Formula & Method & Remark & Barrier height Φ_Bn [eV] \\
\hline
cubic ScPt(110)/rhombohedral TeO₃(0001) interface & ML-r²SCAN+rVV10 with HSE06 band edges & this method failed a lab check & -0.3 \\
cubic V₃Sn(100)/cubic KH(100) interface & ML-r²SCAN+rVV10 with HSE06 band edges & this method failed a lab check & 1.2 \\
tetragonal YSi₂(001)/orthorhombic CuSbS₂(001) interface & ML-r²SCAN+rVV10 with HSE06 band edges & this method failed a lab check & 0.6 \\
tetragonal TiSb₂(110)/tetragonal Ca₄As₂O(001) interface & ML-r²SCAN+rVV10 with HSE06 band edges & this method failed a lab check & 0.8 \\
cubic NiSi₂(110)/orthorhombic SrHfO₃(010) interface & ML-r²SCAN+rVV10 with HSE06 band edges & this method failed a lab check & 2.3 \\
cubic Ni(110)/cubic BaO(100) interface & ML-r²SCAN+rVV10 with HSE06 band edges & this method failed a lab check & 0.6 \\
cubic ScSe(100)/tetragonal YVO₄(100) interface & ML-r²SCAN+rVV10 with HSE06 band edges & this method failed a lab check & 0.3 \\
cubic HfB₁₂(110)/rhombohedral CuGaO₂(011̄2) interface & ML-r²SCAN+rVV10 with HSE06 band edges & this method failed a lab check & 0.9 \\
rhombohedral Sb(011̄5)/trigonal CaMg₂Bi₂(0001) interface & ML-r²SCAN+rVV10 with HSE06 band edges & this method failed a lab check & 1.1 \\
hexagonal YbSi₂(101̄1)/trigonal SiO₂(011̄1) interface & ML-r²SCAN+rVV10 with HSE06 band edges & this method failed a lab check & 3.1 \\
orthorhombic Mo₂C(101)/cubic Li₃Sb(110) interface, fit 4 & ML-r²SCAN+rVV10 with HSE06 band edges & this method failed a lab check & 0.5 \\
Pnma MoGe2(101) on P21/c La2SiO5(10-1) & ML-r²SCAN+rVV10 with HSE06 band edges & this method failed a lab check & 2.6 \\